Estimates, from a fitted model

For each compound: ML-estimated Young modulus [gigapascals]; ML-estimated formation energy [eV per atom]; ML-estimated Debye temperature [K]
AgCoPd: 130, 0.04, 282
AsBC2H9: 15, -0.12, 269
Ta3Pd: 250, -0.19, 267
Ti0.5V0.5C: 480, -0.77, 914
Hf2GeC: 250, -0.92, 376
Ti0.7Hf0.3C0.91: 440, -1.00, 722
cubic LaZr0.293B5.567 (space group Pm-3m): 330, -0.61, 753
DyS4As2: 47, -0.90, 238
CaAlNi: 90, -0.39, 360
ErYCo11: 150, -0.16, 342
TiGe: 200, -0.68, 473
Ca0.27Na0.73Fe2As2: 72, -0.39, 257
Ba6LaGaBi6O18: 79, -2.23, 259
Hf0.64Ta0.36Br2: 38, -1.35, 153
CaN: 100, -0.83, 457
V3Mn: 170, -0.14, 456